* orthorhombic S4 Sc6 Zn1 in Cmcm, No. 63, (111) face: ML-r2SCAN+rVV10 work function Φ 3.15 eV
* MoAl$_{5}$/BAs(001) Schottky junction: ML-r2SCAN with HSE06 band edges (remark: this method failed a lab check) n-type barrier height 1.23 eV
* Li3Ni2TiO6 in C2: ML-r2SCAN+U, with HSE06's ε∞ ε(0) 20.6
* Pb(111) on an YF$_{3}$(001) substrate: ML-r2SCAN+rVV10 with HSE06 band edges n-type barrier height 4.16 eV
* amorphous Al61Hf21Si18 oxide: ML-r2SCAN+rVV10 (remark: a learned potential made the glass) dens. 4.59 g cm⁻³
* CoTa on top of a-SiO$_{2}$: ML-DFT (r2SCAN) (remark: a learned potential made the glass) rigid work of separation 1.79 J/m^2
* V$_{2}$B$_{3}$(111) on a KAlF$_{4}$(102) substrate: ML-r2SCAN+rVV10 with HSE06 band edges (remark: this method failed a lab check) n-type barrier height 3.00 eV
* hexagonal Au1 O2 Y1 in P6$_{3}$/mmc, No. 194: ML-hybrid DFT (HSE06) predicted band gap E$_{g}$ 3.65 eV